BaAgSb(0001) slab [P6₃/mmc, no. 194]; ML-r2SCAN; valence band maximum below the vacuum level 1.60 eV
single-layer Bi₂Se₃/Au(110); ML-r2SCAN+rVV10; unrelaxed separation energy per unit area 0.82 J/m2
Zn35In5Ge8 [P4/mmm]; ML-r2SCAN; predicted energy band gap 0.00 eV
Ge₁₋ₓSnₓ (x = 0.0625)/Si₁₋ₓGeₓ (x = 0.21875) heterojunction (substrate: Si₀.₇₅Ge₀.₂₅(001)); ML-HSE06 + spin-orbit coupling (remark: this method failed a lab check); valence-band offset (Ge₀.₉₃₇₅Sn₀.₀₆₂₅ minus Si₀.₇₈₁₂₅Ge₀.₂₁₈₇₅) 0.95 eV
ZnCuScAs₂ [Pmna, no. 53]; ML-r2SCAN; Tr(κL)/3 of the isotopically pure material at 300 K (BTE, r2SCAN functional) 1.98 W/(m K)
In₄Cd₃Tl₆La₈Sr₆ [R-3m, no. 166]; ML-r2SCAN; predicted energy band gap 0.00 eV
single-layer SnS/Sc(10-10); ML-r2SCAN+rVV10; unrelaxed separation energy per unit area 4.75 J/m2
Sr3Ca3NbCoN6 [P212121]; ML-HSE06; predicted energy band gap 2.12 eV
amorphous N-Ge-Ga (18 at.% Ge and 14 at.% Ga, balance N); an ML model of a learned potential; mass per unit volume 3.85 g/cc
SeO3 [R-3], Se on O's site; ML-HSE06 (remark: further charges may be stable); donor level (+1/0) above Ev 2.10 eV
Ir₃Er₂Si [R-3m, no. 166]; ML-r2SCAN; heat of formation -1.07 eV/atom
SnNa₂F₇ [C2/c, no. 15]; ML-r2SCAN; predicted energy band gap 2.43 eV
Ba9Sr6Si5Cl10 [I-4]; ML-r2SCAN; shear modulus G 16.2 GPa
CuEu₂S₃ [I4/mcm, no. 140]; ML-HSE06; predicted energy band gap 0.00 eV
Pb₂CaClF₅ [P-3, no. 147]; ML-r2SCAN; predicted energy band gap 4.70 eV
Ta(110) in contact with rock salt-structured NaF(110); ML-r2SCAN+rVV10 with HSE06 band edges; Schottky barrier to the conduction band 1.91 eV